Crystal; Space group; System; Theory; Energy to exchange two nearby atoms [eV]
VO(PO4); C2, #5; paired V-on-P and P-on-V antisites, charge: 0; ML-r2SCAN; 1.0
ordered Mg0.5Zn0.5Se; I-42d, #122; paired Mg-on-Zn and Zn-on-Mg antisites, charge: 0; ML-r²SCAN+rVV10; 0.0